Surrogate-model predictions for real and hypothetical materials

## Ru$_{2}$CdO$_{6}$ (P-31m, trigonal), (10-10) surface, from the bulk band edges
ML-r2SCAN results
E$_{vac}$ − E$_{VBM}$: 6.66 eV

## non-crystalline Si$_{0.45}$La$_{0.36}$Mg$_{0.19}$O$_{x}$
ML-r2SCAN results
remark: a learned potential made the glass
formation energy: -3.27 eV per atom

## HgSiNP (Cc, monoclinic), $\mathrm{V_{P}}$ defect
ML-HSE06 results
remark: further charges may be stable
charge-state transition level (0/+1) referenced to the VBM: 0.95 eV

## In2ON (I41/amd), (110) surface
ML-PBEsol results
work function φ: 3.80 eV

## amorphous Hf39Ti33La28 oxynitride with 10% N
ML-r2SCAN results
remark: a learned potential made the glass
static dielectric constant: 23.7

## Ba0.5Ca0.5GeO3/CaTiO3 on SrTiO3(001)
an ML model of a dielectric-dependent hybrid + spin-orbit coupling results
remark: this method failed a lab check
CBO (CaTiO$_{3}$ − Ba$_{0.5}$Ca$_{0.5}$GeO$_{3}$): 1.86 eV

## C$_{3}$H$_{10}$N$_{2}$TeZn (Pbcm, orthorhombic)
ML-r²SCAN+rVV10 results
ΔE$_{f}$: -0.22 eV per atom

## CdLiCsTe$_{2}$ (P2$_{1}$, monoclinic)
ML-r²SCAN+rVV10 results
m$_{h}$: 0.96 m_0

## GeTe$_{2}$ (P2$_{1}$/c, monoclinic), $\mathrm{V_{Te}}$ defect
ML-HSE06 results
remark: further charges may be stable
charge-state transition level (-1/0) referenced to the VBM: 0.84 eV

## V (110) bonded to Ca-terminated CaTiO$_{3}$ (010)
ML-r²SCAN+rVV10 results
remark: this method failed a lab check
reversible work per unit area to separate the interface into two free surfaces: 1.78 J/m^2

## a-Co$_{2}$O$_{3}$/GaN interface
ML-r²SCAN with hybrid band edges results
remark: a learned potential made the glass; this method failed a lab check
conduction-edge offset (barrier for electrons): 0.74 eV

## Ba (110) bonded to NaF (110)
ML-r²SCAN+rVV10 with HSE06 band edges results
barrier height Φ$_{Bn}$: 1.17 eV

## PuMnY$_{2}$O$_{6}$ (R-3, rhombohedral)
ML-r²SCAN+U results
ΔE$_{f}$: -3.37 eV per atom

## TiH2 on In2AsP(001)
ML-r²SCAN with HSE06 band edges results
remark: this method failed a lab check
barrier height Φ$_{Bn}$: -0.13 eV

## Ta5Ge3 (I4/mcm), Ge and Ta on each other's sites, charge: 0
ML-r2SCAN results
site-exchange energy for two neighboring atoms: 3.41 eV

## Pt$_{12}$IrMoBi$_{2}$ (P2/c, monoclinic), single Pt ↔ Mo site swap, charge: 0
ML-r2SCAN results
site-exchange energy for two neighboring atoms: 0.57 eV

## Rh$_{2}$HgS$_{4}$ (Fd-3m, cubic)
ML-r²SCAN and r²SCAN+rVV10 results
high-frequency dielectric constant ε$_{∞}$: 13.4

## AgHg2AlTe4 (I-42m), neutral Te vacancy, Te-rich
ML-r²SCAN+rVV10 results
formation energy E$_{f}$: 1.82 eV

## Y3InBi4 (Pm-3m), (100) surface
an ML model of the study of adsorption in HSE06 (starting from r²SCAN's structures) results
ΔE$_{ads}$(OH) at the HSE06 level: -0.77 eV

## FeMo$_{5}$ (Cmmm, orthorhombic)
ML-PBEsol results
bulk resistivity at room temperature: 20.6 μΩ-cm

## YLuO$_{3}$/PbSn$_{0.25}$Zr$_{0.75}$O$_{3}$ heterojunction (substrate: LaInO$_{3}$(001))
an ML model of a dielectric-dependent hybrid + spin-orbit coupling results
remark: this method failed a lab check
CBO (PbZr$_{0.75}$Sn$_{0.25}$O$_{3}$ − YLuO$_{3}$): -2.68 eV

## RhCaSr$_{2}$O$_{6}$ (P2$_{1}$/c, monoclinic)
ML-r2SCAN results
high-frequency dielectric constant ε$_{∞}$: 7.71

## CuAu (101) bonded to GaN (10−10)
ML-r²SCAN+rVV10 with HSE06 band edges results
barrier height Φ$_{Bn}$: 1.58 eV

## VZrAs (Pnma, orthorhombic)
ML-r2SCAN results
direction-averaged coefficient of linear thermal expansion (CLTE) at room temperature: 8.1 ppm/K